MnFeCoRh(331) (F-43m, no. 216); ML-r²SCAN; work function 4.27 eV
Lu3SeS2 (R-3), (11-20) surface; ML-r²SCAN; work function 2.70 eV
L12-ordered NiPd$_3$(221); ML-r²SCAN; work function 4.75 eV
YZr$_5$(0001) (P-62m, no. 189); ML-r²SCAN; work function 3.90 eV
ordered MnZn$_{0.5}$Mg$_{0.5}$(20-21) (P-6m2, no. 187); ML-r²SCAN; work function 3.88 eV
GdGaSn3O2F2 (P-6), (12-30) surface; ML-r²SCAN; work function 3.83 eV
YZr$_3$N$_4$(0001) (P6$_3$/mmc, no. 194); ML-r²SCAN; work function 3.68 eV
Ti$_3$WN$_6$(10-11) (P6$_3$/mcm, no. 193); ML-PBEsol; work function 5.41 eV
TiCoY(0001) (P-3m1, no. 164); ML-r²SCAN; work function 2.99 eV
UCo$_2$Si$_2$(001) (I4/mmm, no. 139); ML-r²SCAN; work function 2.80 eV
YHf$_2$N$_3$(10-13) (P-3m1, no. 164); ML-r²SCAN; work function 2.34 eV
RuSn(10-10) (P6$_3$/mmc, no. 194); ML-r2SCAN+rVV10; work function 4.51 eV